Estimates, from a fitted model

# ML-estimated highest phonon frequency [THz]; ML-estimated shear modulus [GPa]; ML-estimated volume per atom [Å³]; ML-estimated elastic modulus [gigapascals]; ML-estimated Debye temperature [K]
Tl<sub>9</sub>NbK<sub>7</sub>Te<sub>9</sub>As<sub>7</sub> is 7.7 9 33.4 24.0 130
P2<sub>1</sub>/c MgSr<sub>2</sub>TeO<sub>6</sub> is 23 79 12.42 193 510
As<sub>2</sub>CsFe<sub>4</sub>H<sub>3</sub>O<sub>11</sub> is 57 27 12.88 68 340
Na3Zn2RuO6 is 19 47 11.19 123 430
F is 33 3.5 15.15 8.9 160
Mo<sub>2</sub>BaF<sub>12</sub> is 23 14 15.02 34.4 250
CuIS2 is 12 14 25.0 36.8 200
Ta<sub>2</sub>EuSi<sub>2</sub> is 12 73 19.36 179 280